Crystal & Symmetry & Theory & Remark & Result \\
\hline
In$_{0.4375}$Ga$_{0.5625}$As–GaAs$_{0.9375}$P$_{0.0625}$ heterointerface on a (001) GaAs substrate & - & ML-HSE06 + SOC & this method failed a lab check & electron barrier from the first layer into the second 0.4 eV \\
Pd$_4$Sr$_3$Zn$_2$ & C2/m & ML-r2SCAN & - & formation energy -0.6 eV per atom \\
CsCuNpS$_3$ & Cmcm & ML-r2SCAN & - & formation energy -1.6 eV per atom \\
NiO$_4$Pt$_3$ (1 1 1) & Cmmm & ML-r2SCAN & - & surface energy 1.2 J/m² \\